Output of a DFT surrogate for possibly hypothetical materials (not calculations).

* Sr2V3O8(OH) in P21/m: ML-r2SCAN+U shear modulus 44.5 GPa
* amorphous Hf47Al23Sr17Ti13 oxide: ML-r²SCAN (remark: a learned potential made the glass) total dielectric constant (electronic + ionic) 15.8
* zinc chromium nitride Zn3CrN4 in Pmn21, nitrogen antisite on the zinc site (NZn): ML-HSE06 (remark: further charges may be stable) transition level ε(1+/0) measured from the VBM 1.31 eV
* amorphous Ca0.7Si0.3O0.95N0.24 on GaSb: ML-r2SCAN with hybrid band edges (remark: a learned potential made the glass; this method failed a lab check) electron tunneling barrier 2.05 eV
* ScVCrAg2Te6 in P2: ML-HSE06 estimated bandgap 0.00 eV
* Ag2MgSnTe3Se in Cm, interstitial Ag: an ML model of the study of a defect (r2SCAN+rVV10, against HSE06's band edges) (remark: further charges may be stable) mid-gap defect formation energy in the most favourable chemical-potential limit 0.63 eV
* Sn(100) on Zr-ended ZrB2(0001) (aluminium diboride structure): ML-r2SCAN+rVV10 (remark: this method failed a lab check) work of separation 3.28 J/m^2
* gallium titanium nitride GaTi3N2 in P63/mmc: ML-r2SCAN, quasi-harmonic to first order mean linear thermal expansion coefficient at 300 K from r2SCAN 8.0 ppm/K
* ScIr/H-terminated diamond (111) metal-semiconductor junction: ML-r2SCAN with HSE06 band edges (remark: this method failed a lab check) Schottky barrier Φ_n 4.38 eV
* NaGa5S6 in P21/m, S migration by the interstitial mechanism, path: the easiest: ML-HSE06 on a learned potential's paths migration energy 1.02 eV
* CNAS (Ca3Al3NbSi2O14): ML-r²SCAN electronic contribution to the dielectric constant from r2SCAN 3.17
* AgZn/CdSe (0001) metal-semiconductor junction: ML-r²SCAN interface energy 0.36 J/m^2
* strontium calcium germanide SrCaGe in Pnma, (001) slab: ML-r²SCAN carbon adsorption energy calculated with the r²SCAN functional 3.22 eV
* Mg2P2Se6 in R-3, fluorine on the selenium site (FSe): ML-HSE06 (remark: further charges may be stable) transition level ε(1+/0) measured from the VBM 0.66 eV
* C30H22N6 in P-1: ML-r2SCAN+rVV10 electron effective mass m* 5.5 m_e
* Pt5Ga3 on diamond(111): ML-r2SCAN with HSE06 band edges (remark: this method failed a lab check) Schottky barrier Φ_n 4.36 eV
* iron hafnium antimonide Fe2HfSb in Fm-3m, neutral hafnium-site vacancy (VHf), μ_Hf at the Hf-rich limit: ML-r²SCAN formation enthalpy 1.97 eV
* La3CuAg in Cmcm: ML-r²SCAN shear modulus 17.4 GPa
* β-Al1.25In0.25Ga0.5O3/β-Al1.5In0.5O3 on β-AlIn0.25Ga0.75O3(−201): an ML model of a dielectric-dependent hybrid+SOC (remark: this method failed a lab check) CBM of the second layer relative to the first layer 0.24 eV
* 2L-AlSI: ML-r2SCAN+rVV10 (remark: this method failed a lab check) work of separation 0.193 J/m^2
* Sr2V2ZnNiO10 in P-1: ML-HSE06 estimated bandgap 2.41 eV
* CuPd (110) on N-terminated Ti3AlN (001): ML-r2SCAN+rVV10 (remark: this method failed a lab check) work of separation 3.39 J/m^2
* MnMo7(P2O7)8 in P-1: ML-r2SCAN+U estimated bandgap 0.88 eV
* B1 aluminum nitride, beryllium on the aluminum site (BeAl): an ML model of the study of a defect (r2SCAN, against HSE06's band edges) (remark: further charges may be stable) mid-gap defect formation energy in the most favourable chemical-potential limit 0.27 eV